Neural-network predictions for real and hypothetical materials

[ML-r2SCAN with HSE06 band edges] VScO4 in #88, hydrogen interstitial, under the most favorable growth conditions for the defect (remark: further charges may be stable): defect formation energy with E_F halfway between the VBM and CBM = 0.28 eV
[ML-r2SCAN with HSE06 band edges] In16Ba4Te7S21 in #31, lanthanum-for-barium substitution, under the most favorable growth conditions for the defect (remark: further charges may be stable): defect formation energy with E_F halfway between the VBM and CBM = 0.20 eV
[ML-hybrid DFT (HSE06)] ReFe3O8 in #5: estimated energy gap = 2.43 eV
[ML-RPBE] (111) W2CrMgO8 surface in #65: OOH adsorption energy using the revised PBE functional of Hammer, Hansen and Nørskov = 2.96 eV
[ML-DFT (r2SCAN)] Ti3LiO6 in #12: G-modulus = 68 GPa
[ML-r2SCAN+rVV10 with HSE06 band edges] tetragonal SnO(001) on a tetragonal CuGaS2(101) substrate: valence band offset ΔE_v (positive if lower in CuGaS2) = 0.76 eV
[an ML model of the study of a defect (r2SCAN, against HSE06's band edges)] Y2Po2O7 in #227, erbium-for-yttrium substitution (remark: further charges may be stable): E_form (mid-gap Fermi level, growth conditions favoring the defect) = -0.07 eV
[ML-hybrid DFT (HSE06)] Zn3TeS2 in #43, antisite tellurium on the zinc sublattice (remark: further charges may be stable): ε(0/-1) − E_v = 1.79 eV
[ML-DFT (r2SCAN)] V2Sn in Cmcm: estimated energy gap = 0.00 eV
[ML-hybrid DFT (HSE06)] SnAg2BaSe4 in #23, antisite silver on the barium sublattice (remark: further charges may be stable): ε(0/-1) − E_v = 0.01 eV
[ML-r2SCAN+rVV10 with HSE06 band edges] orthorhombic Si2N2O(010) on a cubic PbSe(111) substrate: valence band offset ΔE_v (positive if lower in PbSe) = -2.13 eV
[ML-DFT (r2SCAN)] (131) FeTaB2 surface in #63: WF = 4.56 eV